crystal & space group & case & method & remark & result \\
\hline
non-crystalline Ti$_{0.65}$Si$_{0.35}$O$_2$ & - & - & ML-HSE06 & a learned potential made the glass & predicted electronic gap counting tail states 4.2 eV \\
SnIn$_{15}$O$_{24}$ & C2 & - & ML-r2SCAN & - & predicted band gap E$_g$ 0.0 eV \\
Ba$_3$IrC$_3$N$_3$ & P6$_3$/m & substitutional As on the N site (As$_{\mathrm{N}}$), optimal growth conditions for forming the defect & ML-r²SCAN with HSE06 band edges & further charges may be stable & formation energy with the Fermi level at midgap 1.9 eV \\
HfTaC2 & Pbcm & (010) surface & ML-BEEF-vdW, on RPBE's structures & - & E$_{ads}$(H) from BEEF-vdW -0.2 eV \\
CrS$_5$ & Cm & - & ML-r²SCAN+rVV10 & - & predicted band gap E$_g$ 0.2 eV \\
CaZn$_2$As$_2$(0001) with a Pt(111) overlayer & - & - & ML-r²SCAN+rVV10 with HSE06 band edges & this method failed a lab check & Schottky barrier Φ$_n$ 0.8 eV \\
WMnYNaO$_6$ & P2$_1$ & - & ML-r2SCAN & - & r2SCAN-calculated ε$_{inf}$ 4.6 \\
RhIn on AlGaN2(10-10) & - & - & ML-r²SCAN with HSE06 band edges & this method failed a lab check & Schottky barrier Φ$_n$ 2.3 eV \\
TiRe(110)/TiN(100), coincidence cell 2 & - & - & ML-r²SCAN+rVV10 & this method failed a lab check & work of separation (WoS) 3.2 J/m² \\
junction between Ba$_{0.5}$Pb$_{0.5}$SnO$_3$ and Ba$_{0.5}$Pb$_{0.5}$Hf$_{0.25}$Sn$_{0.75}$O$_3$, (001) orientation, at the in-plane lattice constant of Ca$_{0.5}$Pb$_{0.5}$HfO$_3$ & - & - & an ML model of a dielectric-dependent hybrid with spin–orbit coupling & this method failed a lab check & CBM of Ba$_{0.5}$Pb$_{0.5}$Hf$_{0.25}$Sn$_{0.75}$O$_3$ relative to Ba$_{0.5}$Pb$_{0.5}$SnO$_3$ 1.3 eV \\
NiSnTe$_6$As$_6$Rh$_9$ & R$\bar{3}$ & - & ML-r2SCAN & - & bulk elastic modulus 131 GPa \\
C2H8AgClS2O4 & P21/c & - & ML-r²SCAN+rVV10 & - & electron band mass 2.0 m_e \\